Estimated by a model fitted to DFT

[surrogate hybrid DFT (HSE06)] diamond cubic Si, complex formed by aluminum at a substitutional site and yttrium at a substitutional site: binding energy for neutral pair from neutral constituents (> 0 is attractive) = 1.42 eV
[estimated hybrid DFT (HSE06)] wurtzite AlN, complex formed by manganese replacing aluminum and oxygen replacing nitrogen: binding energy for neutral pair from neutral constituents (> 0 is attractive) = 4.12 eV
[estimated hybrid DFT (HSE06)] wurtzite GaN (P6_3mc, hexagonal), complex formed by boron replacing gallium and tellurium replacing nitrogen: binding energy for B_Ga⁰ + Te_N¹⁺ -> (B_Ga–Te_N)¹⁺ (> 0 is attractive) = 1.21 eV
[surrogate hybrid DFT (HSE06)] monoclinic Ga2O3, complex formed by iron replacing gallium and silicon replacing gallium: binding energy for Fe_Ga⁰ + Si_Ga¹⁺ -> (Fe_Ga–Si_Ga)¹⁺ (> 0 is attractive) = 0.02 eV
[ML-predicted hybrid DFT (HSE06)] polar orthorhombic HfO2 (Pca2_1, orthorhombic), complex formed by lanthanum replacing hafnium and the hafnium vacancy: binding energy for n-type limit, EF = Ec (> 0 is attractive) = -0.13 eV
[ML-predicted hybrid DFT (HSE06)] tetragonal SrTiO3 (I4/mcm), F on O's site next to Ga on Sr's site: binding energy for EF = Ev + Eg/2 (> 0 is attractive) = 0.04 eV
[surrogate hybrid DFT (HSE06)] bixbyite In2O3, complex formed by carbon replacing oxygen and chlorine replacing oxygen: binding energy for neutral pair from neutral constituents (> 0 is attractive) = 0.11 eV
[ML-estimated hybrid DFT (HSE06)] InGaZnO4 (P2/m, monoclinic), complex formed by boron replacing gallium and lithium replacing indium, an ordered alloy: binding energy for neutral pair from neutral constituents (> 0 is attractive) = 0.42 eV
[ML-predicted hybrid DFT (HSE06)] monoclinic ZrO2 (P2_1/c, monoclinic), complex formed by carbon replacing zirconium and a native oxygen interstitial: binding energy for C_Zr⁰ + O_i²⁻ -> (C_Zr–O_i)²⁻ (> 0 is attractive) = 1.23 eV
[surrogate hybrid DFT (HSE06)] 2H-WSe2, complex formed by hafnium replacing tungsten and the selenium vacancy: binding energy for neutral pair from neutral constituents (> 0 is attractive) = 0.44 eV
[estimated hybrid DFT (HSE06)] C (Fd-3m), Fe on C's site next to interstitial Cu: binding energy for Fe_C⁰ + Cu_i⁰ -> (Fe_C–Cu_i)⁰ (> 0 is attractive) = 2.59 eV
[ML-predicted hybrid DFT (HSE06)] Ge-I, complex formed by a native germanium interstitial and a lithium interstitial defect: binding energy for Ge_i⁰ + Li_i¹⁺ -> (Ge_i–Li_i)¹⁺ (> 0 is attractive) = 0.56 eV
[ML-predicted hybrid DFT (HSE06)] zinc-blende GaAs (F-43m), Ca on Ga's site next to Ga on As's site: binding energy for EF = Ev + Eg/2 (> 0 is attractive) = 0.13 eV
[ML-hybrid DFT (HSE06)] ZnTe (F-43m), Cl on Te's site next to interstitial Cr: binding energy for Cl_Te¹⁺ + Cr_i⁰ -> (Cl_Te–Cr_i)¹⁺ (> 0 is attractive) = 0.48 eV
[surrogate hybrid DFT (HSE06)] alpha-quartz SiO2, complex formed by zinc replacing silicon and a sodium interstitial defect: binding energy for Zn_Si²⁻ + Na_i¹⁺ -> (Zn_Si–Na_i)¹⁻ (> 0 is attractive) = 2.64 eV
[ML-predicted hybrid DFT (HSE06)] alpha-Al2O3 (R-3c), B on Al's site next to interstitial Na: binding energy for B_Al²⁻ + Na_i¹⁺ -> (B_Al–Na_i)¹⁻ (> 0 is attractive) = 2.26 eV